Within ML-r2SCAN shifted to the HSE06 gap, gamma-B is found to have an estimated E_onset − Eg of 0.35 eV.

Within ML-r2SCAN+U shifted to the HSE06 gap, MnMo3O4(PO4)3 (space group P-1, no. 2) is found to have an energy at which direct absorption first reaches 10 per micrometre of 2.4 eV.

Within ML-r²SCAN, Mo2SiO5 (space group C2/m) is found to have a dimensionless Fröhlich coupling strength for electrons of 2.0.

AuGaTe2 (space group I-42m) (at 300 K) was studied in ML-r²SCAN, where its phonon thermal diffusivity equals 1.7 mm²/s.

The (011) facet of KB5O8 (space group P21/c, no. 14) was studied in ML-r²SCAN, where its energy of occupied surface states above the valence band maximum equals 0.7 eV.

Within ML-r2SCAN+rVV10, a K(110) coating on O-terminated PtCoO2(0001) (remark: this method failed a lab check) is found to have a work of adhesion (lesser of the work of separation and twice the metal surface energy) of 0.31 J/m².

Within ML-r²SCAN, the (10-11) facet of BeCO3 (space group R-3c, no. 167) is found to have an estimated surface gap of 5.2 eV.

Within ML-r²SCAN, CaPbMgI6 (space group P312) is found to have a r2SCAN band gap without spin-orbit coupling of 3.4 eV.

In2ZnO4 (space group C2/m, no. 12) (at 300 K) was studied in ML-r²SCAN, where its percentage contribution of tunneling to thermal conductivity equals 6.

tetragonal BaWO4(001)/cubic antiperovskite Ca3PN(100), lattice match 2 was studied in ML-r2SCAN+rVV10, where its interfacial dipole shift equals 0.2 eV.

Ag2CdSiTe2S2 (space group C2) was studied in ML-r²SCAN, where its phonon free energy Fph(600 K) equals -199 meV per atom.

HoCuCa (space group P-62m, no. 189) was studied in ML-r²SCAN, where its real part of the relative permittivity at 633 nm equals -8.

Within ML-r²SCAN, P2W5S2 (space group I4/m, no. 87) is found to have a 550 nm reflectance of 50 %.

Within ML-r²SCAN, Nb8Ir (space group I4/mmm) is found to have a width of the photon-energy range with hyperbolic dispersion of 0.00 eV.

Within ML-r2SCAN+rVV10, a Co(0001) coating on RuO2(110) (remark: this method failed a lab check) is found to have an angle of contact of 88 deg.

Within ML-r²SCAN, Mn4SeS3 (space group P-43m) (at 300 K) is found to have a median relaxation time of heat-carrying phonons of 54 ps.